A fitted model's guesses for possibly hypothetical materials (not first-principles results)

ML-DFT (r2SCAN) run on ZrPt3 on O-terminated diamond(001) finished: interfacial energy = -1.9 J/m²
ML-r²SCAN+U run on WV2O7 (Imm2, orthorhombic) finished: K_0 = 167 GPa
an ML model of a dielectric-dependent hybrid + SOC run on SrHf0.25Ti0.75O3/BaTiO3 heterojunction on a (001) GdScO3 substrate (remark: this method failed a lab check) finished: electron barrier from SrHf0.25Ti0.75O3 into BaTiO3 = -0.2 eV
ML-DFT (r2SCAN) run on BiOF (R-3m, rhombohedral), Vac(Bi)×, Bi-rich finished: formation energy = 6.4 eV
ML-r²SCAN+rVV10 run on (110) SnBeAs2 surface (I-42d, tetragonal) finished: E_surf = 1.0 J/m²
ML-DFT (r2SCAN) run on Ag9PdMgZr4 (I4, tetragonal) finished: intrinsic resistivity at 300 K = 33 micro-ohm cm
ML-DFT (r2SCAN) run on ScNi5P (P4/mmm) finished: estimated band gap = 0.0 eV
ML-DFT (r2SCAN) run on W3Na2S4 (R-3, rhombohedral) (remark: without LO-TO splitting) finished: highest optical phonon frequency at Γ = 398 cm-1
ML-r²SCAN+rVV10 with HSE06 band edges run on F-43m BeS(110) on R-3m CuInO2(01-12) finished: hole barrier from BeS into CuInO2 = -0.6 eV
ML-DFT (r2SCAN) run on MgRhGa (P-6m2) finished: K_0 = 110 GPa
ML-r²SCAN+rVV10 with HSE06 band edges run on Ge (100) (Fd-3m) on Ge (110) (Fd-3m) finished: hole barrier from the film into the substrate = 0.0 eV
ML-r²SCAN with HSE06 band edges run on ZnO (0001) covered by SrGe (remark: this method failed a lab check) finished: n-SBH = -0.8 eV
ML-r²SCAN+rVV10 with HSE06 band edges run on Au (111) on top of rhombohedral perovskite-structured LaAlO3 (10−10) finished: n-SBH = 2.6 eV
ML-r²SCAN+U+rVV10 run on TeOF6 (C2, monoclinic) finished: G = 7 GPa
ML-r²SCAN with HSE06 band edges run on Hf3SnO8 (P2), Nb on Hf's site, in the growth that favours it most (remark: further charges may be stable) finished: formation energy for E_F in the middle of the band gap = 0.2 eV
an ML model of the study of a defect (r²SCAN, against HSE06's band edges) run on ULaO2I2 (P4mm, tetragonal), Si(i) (remark: further charges may be stable) finished: defect formation energy for a midgap Fermi level, minimized over the allowed atomic chemical potentials = 3.7 eV